Machine-learning estimates, not calculations

AlN, Ti_Al–C_Al complex / surrogate DFT-HSE06 (remark: shallow levels aren't counted) / trap level Et − Ev (4-/3-) 5.35 eV